Calculated results with some random noise added

{"compound": "diamond cubic Si", "system": "Au substituting for Si next to a Si_i interstitial", "method": "approximate HSE06", "remark": "Au_Si–Si_i(+1) has rearranged away from the named sites", "+1/-1 thermodynamic level (from VBM) [eV]": 0.9}
{"compound": "hafnon, HfSiO4", "system": "nearest-neighbor pair of a missing oxygen atom and nitrogen at an oxygen site", "method": "approximate HSE06", "remark": "the host may rearrange around N_O–v_O(+6); N_O–v_O(+6) may not be converged", "+6/+3 level relative to the VBM [eV]": 0.29}
{"compound": "m-HfO2", "system": "Ti on Hf's site next to Zr on Hf's site", "method": "approximate HSE06", "thermodynamic -1/-2 level above the valence band [eV]": 5.11}
{"compound": "zinc-blende GaAs", "system": "Si-on-As substitution next to Ga occupying one As site", "method": "approximate HSE06", "(-1/-2) level measured from the valence band maximum [eV]": 0.65}
{"compound": "4H-SiC", "system": "As in place of one Si atom paired with Sc in place of one Si atom", "method": "approximate HSE06", "position of the +1/0 level above the VBM [eV]": -0.11}
{"compound": "zincite (ZnO)", "system": "first-neighbour pair formed by Ga occupying one Zn site and Cu occupying one Zn site", "method": "approximate HSE06", "location of ε(+1/0) above the valence band edge [eV]": 2.04}
{"compound": "wurtzite AlN", "space_group": "P63mc", "system": "complex of B at an Al site and a Sc atom occupying an Al site", "method": "approximate HSE06", "transition level above valence band (0/-1) [eV]": 5.71}
{"compound": "monoclinic ZrO2", "system": "complex of a Nb_Zr substitution and interstitial oxygen", "method": "approximate HSE06", "remark": "Nb_Zr–O_i(+1) is lower with its parts further apart", "transition level for +1/-1 relative to the VBM [eV]": 2.36}
{"compound": "zircon-type ZrSiO4", "system": "Zr monovacancy with a vacancy left by a missing O atom as its nearest neighbour", "method": "approximate HSE06", "ε(0/-2) above the valence band maximum [eV]": 1.88}
{"compound": "α-Al2O3", "system": "Cu_i defect paired with the La_Al substitutional defect at nearest-neighbour distance", "method": "approximate HSE06", "remark": "La_Al–Cu_i(+4) may not be converged", "+4/+3 level, VBM-referenced [eV]": 0.2}
{"compound": "hexagonal GeO2", "system": "vacant Ge site paired with a vacant O site", "method": "approximate HSE06", "remark": "the host may rearrange around v_Ge–v_O(0); v_Ge–v_O(0) may not be converged; v_Ge–v_O can rearrange into a lower defect", "transition level above valence band (+1/0) [eV]": 1.92}
{"compound": "wurtzite GaN", "system": "nearest-neighbor pair of a V_Ga vacancy and Mg in place of one Ga atom", "method": "approximate HSE06", "remark": "the host may rearrange around Mg_Ga–v_Ga(+1); the host may rearrange around Mg_Ga–v_Ga(0); Mg_Ga–v_Ga can rearrange into a lower defect", "transition level above valence band (+1/0) [eV]": 1.54}
{"compound": "cubic In2O3", "system": "indium vacancy", "method": "approximate HSE06", "remark": "v_In(+2) can rearrange into a lower defect; the host may rearrange around v_In(+2); the host may rearrange around v_In(+1)", "ε(+2/+1) − E_V [eV]": 0.53}